| compound | symmetry | case | method | remark | result |
|---|---|---|---|---|---|
| AlTa7O19 | C2/m | - | ML-HSE06 | - | formation enthalpy -2.95 eV/atom |
| amorphous Si33.45Na3.34Y0.37O50.27N12.57 | - | - | ML-r²SCAN | a learned potential made the glass | formation energy per atom (ΔEf) -2.46 eV/atom |
| Ba2Tm3CoBi3Pt10 | Cm | - | ML-r²SCAN | - | Drude plasma frequency 2.51 eV |
| amorphous Hf14Sb22Te35Se29 | - | - | ML-r2SCAN+rVV10 | a learned potential made the glass | formation energy per atom (E_form) -0.41 eV/atom |
| (10-13)-oriented ZrFe2B6 surface | P6/mmm | - | ML-r²SCAN | - | electron work function 4.41 eV |
| P-4m2 CdZnTe2(100) [zincblende (110)] on Fm-3m Li2O(111), fit 2 | - | - | ML-r2SCAN+rVV10 with HSE06 band edges | - | hole barrier from the film into the substrate 0.33 eV |
| SrPtBi | P-6m2 | (11-21) surface | ML-r2SCAN+rVV10 | - | electron work function 3.63 eV |
| Gd4HfSn2Sb14 | R-3m | - | ML-r2SCAN, quasi-harmonic to first order | - | mean linear thermal expansion coefficient at room temperature from r2SCAN 13.4 10⁻⁶/K |
| (112)-oriented CaSnP surface | P4/nmm | - | ML-r²SCAN | - | electron work function 3.77 eV |
| amorphous tantalum barium germanium oxide (Ta0.69Ba0.18Ge0.13O2.165) | - | - | ML-r2SCAN with HSE06's shift | a learned potential made the glass; this method failed a lab check | estimated Eg (Tauc) 4.83 eV |
| ErAu on Ga2AsSb(001) | - | - | ML-r²SCAN | - | areal energy density of the interface -0.20 J/m2 |
| (0001)-oriented Sc3B4O surface | P63/mmc | - | ML-RPBE | - | RPBE ΔE_ads(*H) -1.03 eV |
| SrPdMoO6 | P312 | - | ML-r²SCAN | - | mh* 3.09 mₑ |
| Li2CdSnS4 | P-1 | - | ML-r2SCAN+rVV10 | without LO-TO splitting | maximum zone-center phonon frequency (no LO-TO splitting) 402 cm-1 |
| TaSi2(0001) (C40 type)/W(110) interface | - | - | ML-r2SCAN+rVV10 | this method failed a lab check | separation work 5.44 J/m2 |
| Zr5Ga3C | P63/mcm | gallium–zirconium anti-site defect pair, charge: 0 | ML-r²SCAN | - | energy cost of swapping two nearby atoms 2.64 eV |
| amorphous Te-Ga-Ge-Se (22 at.% Ga, 22 at.% Ge and 6 at.% Se, balance Te) | - | - | ML-r2SCAN+D3 | a learned potential made the glass | estimated gap without tail states 1.18 eV |
| KAgCoBr4 | I-4 | at 300 kelvin | ML-r2SCAN+U+rVV10 | - | phonon thermal conductivity of the isotopically pure crystal 0.35 W/m·K |
| orthorhombic SrRuO3 | - | ruthenium–strontium anti-site defect pair, charge: 0 | ML-r²SCAN | - | energy cost of swapping two nearby atoms 4.80 eV |
| FeCOSe | Pca21 | - | ML-r2SCAN+rVV10 | - | mh* 8.2 mₑ |
| NiInZrS3 | P4/mmm | - | ML-r²SCAN | - | compression modulus 47.1 GPa |
| Ti4NiGeC2 | P-6m2 | - | ML-r²SCAN | - | Drude plasma frequency 3.44 eV |
| CsNbO3 | P21/c | - | ML-r²SCAN | - | shear modulus 16.7 GPa |
| (100)-oriented NdSmS3 surface | Pnma | - | ML-r2SCAN+rVV10 | - | specific surface energy 0.86 J/m2 |